Approximate values from a learned model for real and hypothetical materials (not first-principles results):

Calculations on Sr4CaLaZn4Sb24 [P1] with ML-r2SCAN yield a σ_abs/V for a small spherical nanoparticle in water at λ = 400–700 nm of 12.1 μm²/μm³.
Calculations on Ti8Zn2S3N3 [P-3m1] with ML-r2SCAN yield a σ_abs/V for a small spherical nanoparticle in water at λ = 400–700 nm of 19.4 μm²/μm³.
With ML-r2SCAN, we obtain for Ca3Zn6Ag6W3C2 [#146] a σ_abs/V for a small spherical nanoparticle in water at λ = 400–700 nm of 19.4 μm²/μm³.
With ML-r2SCAN, we obtain for FCaAu4Zn2 [#166] a σ_abs/V for a small spherical nanoparticle in water at λ = 400–700 nm of 26.5 μm²/μm³.
With ML-r2SCAN, we obtain for BaNi2B2 [#129] a σ_abs/V for a small spherical nanoparticle in water at λ = 400–700 nm of 21.9 μm²/μm³.
Calculations on ErAgGa [P-62m] with ML-r2SCAN yield a σ_abs/V for a small spherical nanoparticle in water at λ = 400–700 nm of 16.8 μm²/μm³.
Calculations on SrCo13Si2Sn3 [#166] with ML-r2SCAN yield a σ_abs/V for a small spherical nanoparticle in water at λ = 400–700 nm of 17.2 μm²/μm³.
With ML-r2SCAN, we obtain for HfZr3Au2 [#99] a σ_abs/V for a small spherical nanoparticle in water at λ = 400–700 nm of 12.8 μm²/μm³.